A fitted model's guesses for real and hypothetical materials (not first-principles results).

## interface between rhodium(001) and sodium oxide (111)
ML-r2SCAN+rVV10 with HSE06 band edges results
ΦBn: 2.52 eV

## Co₈NiPd (P4/m, #83)
ML-DFT-r2SCAN results
bare plasma frequency ωpl: 6.46 eV

## O₆PdSr₃Zn (R-3c, #167), neutral V_{O} center, O-rich
ML-DFT-r2SCAN results
energy of formation: 2.84 eV

## F-43m ZnS(111)A on Pnma PbCl2(001)
ML-r2SCAN+rVV10 with HSE06 band edges results
ΔEv (ZnS relative to PbCl₂): 1.48 eV

## SnGe (F-43m), Sn migration by the interstitial mechanism, path: the easiest
ML-r2SCAN on a learned potential's paths results
barrier height for migration: 0.43 eV

## AsCCl₆O(10-11) surface (R3, #146)
ML-r2SCAN+rVV10 results
γ_surf: 0.11 J/m²

## CaSr₂Zn (I4/mmm, #139)
ML-DFT-r2SCAN results
compression modulus: 18.7 GPa

## monolayer MoSi2N4 on MoSi2(110)
ML-r2SCAN+rVV10 with HSE06 band edges results
remark: this method failed a lab check
ΦBn: 0.24 eV

## CdNiO₈W₂ (P1, #1), at 300 K
ML-r2SCAN+U results
lattice contribution to thermal conductivity in the isotopically pure limit: 3.6 W/(m·K)

## In₀.₆₂₅Ga₀.₃₇₅As₀.₆₈₇₅P₀.₃₁₂₅–In₀.₂₅Ga₀.₇₅As₀.₇₅Sb₀.₂₅ heterointerface, coherently strained to (110)-oriented InP
ML-HSE06 + SOC results
remark: this method failed a lab check
ΔEc (In₀.₂₅Ga₀.₇₅As₀.₇₅Sb₀.₂₅ relative to In₀.₆₂₅Ga₀.₃₇₅As₀.₆₈₇₅P₀.₃₁₂₅): 0.08 eV

## MgV2O6 (C2/m), Mo on V's site
an ML model of the study of a defect (r2SCAN, against HSE06's band edges) results
remark: further charges may be stable
ΔEf of the defect at midgap under optimal growth conditions for its formation: -0.49 eV

## Ag₅Cd₅In₂ (Pmm2, #25)
ML-DFT-r2SCAN results
resistivity ρ at 300 K: 8.7 μΩ·cm

## CdCeMg₂O₈PdSr (P-1, #2), at 300 K
ML-DFT-r2SCAN results
lattice contribution to thermal conductivity in the isotopically pure limit: 3.11 W/(m·K)

## C₁₆H₁₀AuN₆NaS₆ (P2₁/c, #14)
ML-r2SCAN+rVV10 results
compression modulus: 13.6 GPa

## As₂Pd₄Sr (P4₂/mnm, #136)
ML-DFT-r2SCAN results
estimated VBM–CBM gap: 0.00 eV

## C₄LaN₈RbSi (I-4, #82)
ML-DFT-r2SCAN results
ε(0): 7.8